Surrogate-model predictions

When LaRhO<sub>3</sub>(001) on top of NaYS<sub>2</sub>(10-14) is calculated with ML-estimated r2SCAN+rVV10, the work of separation (WoS) is 1.05 J m-2.

We ran ML-estimated r2SCAN+rVV10 on Ni<sub>3</sub>Sn<sub>4</sub>(20-1) on top of ZrGe(001) and found that its work of separation (WoS) is 2.49 J m-2.

We ran ML-estimated r2SCAN+rVV10 on Au(111) on top of LaCuO<sub>3</sub>(11-20) and found that its work of separation (WoS) is 1.39 J m-2.

When MoSi<sub>2</sub>(101) on top of MgCN<sub>2</sub>(11-20) is calculated with ML-estimated r2SCAN+rVV10 (remark: this method failed a lab check: work of separation), the work of separation (WoS) is 0.72 J m-2.

We ran ML-estimated r2SCAN+rVV10 on RbBr(110) on top of Ca<sub>3</sub>PN(110) and found that its work of separation (WoS) is 0.61 J m-2.

When ZnIn<sub>2</sub>Se<sub>4</sub>(001) on top of MgAl<sub>2</sub>O<sub>4</sub>(100) is calculated with ML-estimated r2SCAN+rVV10, the work of separation (WoS) is 1.07 J m-2.

When SrRuO<sub>3</sub>(010) on top of ScSb(100) is calculated with ML-estimated r2SCAN+rVV10, the work of separation (WoS) is 3.18 J m-2.

We ran ML-estimated r2SCAN+rVV10 on WSe<sub>2</sub>(0001) on top of AgBr(110) and found that its work of separation (WoS) is 0.39 J m-2.